A fitted model's guesses for materials that may not exist (not first-principles results)

monoclinic GdFO (P21/c) / ML-DFT-r2SCAN / isotropic average of the lattice thermal conductivity tensor at 300 K without isotopic disorder (phonon Boltzmann equation, r2SCAN meta-GGA): 6.3 W/(m·K)
monoclinic Ho4Te3S4 (C2/m) / ML-r²SCAN+rVV10 / isotropic average of the lattice thermal conductivity tensor at 300 K without isotopic disorder (phonon Boltzmann equation, r2SCAN meta-GGA): 3.01 W/(m·K)
rhombohedral AlSiSe (R-3m), temperature: 300 / ML-r²SCAN+D4 / isotropic average of the lattice thermal conductivity tensor at 300 K without isotopic disorder (phonon Boltzmann equation, r2SCAN meta-GGA): 31.6 W/(m·K)
Mn4Sb2O9 (P-1), at 300 K / ML-r²SCAN+U / lattice contribution to thermal conductivity in the isotopically pure limit: 3.7 W/(m·K)
orthorhombic Rb2AgTaS4 (Fddd), temperature: 300 K / ML-r²SCAN+rVV10 / lattice contribution to thermal conductivity in the isotopically pure limit: 0.48 W/(m·K)
CoCa2O3 (P-3m1) / ML-DFT-r2SCAN / isotropic average of the lattice thermal conductivity tensor at 300 K without isotopic disorder (phonon Boltzmann equation, r2SCAN meta-GGA): 6.6 W/(m·K)
orthorhombic AgIn2SbSe2 (Cmc21), temperature: 300 K / ML-r²SCAN+rVV10 / lattice contribution to thermal conductivity in the isotopically pure limit: 1.17 W/(m·K)
rhombohedral Ca4ZnSe5 (R3m), temperature: 300 / ML-r²SCAN+rVV10 / isotropic average of the lattice thermal conductivity tensor at 300 K without isotopic disorder (phonon Boltzmann equation, r2SCAN meta-GGA): 2.77 W/(m·K)
LiCuCdGeS4 (Pna21) / ML-DFT-r2SCAN / isotropic average of the lattice thermal conductivity tensor at 300 K without isotopic disorder (phonon Boltzmann equation, r2SCAN meta-GGA): 4.2 W/(m·K)
orthorhombic Ca2NbWN5 (Cmc21), temperature: 300 K / ML-DFT-r2SCAN / lattice contribution to thermal conductivity in the isotopically pure limit: 4.3 W/(m·K)
RbKMg2Sb2 (P4mm), at 300 K / ML-r²SCAN+rVV10 / lattice contribution to thermal conductivity in the isotopically pure limit: 2.76 W/(m·K)
rhombohedral HfGa8C7 (R-3m), temperature: 300 K / ML-DFT-r2SCAN / lattice contribution to thermal conductivity in the isotopically pure limit: 11.0 W/(m·K)
hexagonal GdTa7O19 (P-6c2) / ML-DFT-r2SCAN / isotropic average of the lattice thermal conductivity tensor at 300 K without isotopic disorder (phonon Boltzmann equation, r2SCAN meta-GGA): 2.23 W/(m·K)
rhombohedral Na8Bi2Se (R32), temperature: 300 / ML-r²SCAN+rVV10 / isotropic average of the lattice thermal conductivity tensor at 300 K without isotopic disorder (phonon Boltzmann equation, r2SCAN meta-GGA): 0.59 W/(m·K)
triclinic Cu2AuSnP7 (P-1) / ML-DFT-r2SCAN / isotropic average of the lattice thermal conductivity tensor at 300 K without isotopic disorder (phonon Boltzmann equation, r2SCAN meta-GGA): 1.92 W/(m·K)
orthorhombic Ho3TaS7 (C2221), temperature: 300 K / ML-DFT-r2SCAN / lattice contribution to thermal conductivity in the isotopically pure limit: 1.72 W/(m·K)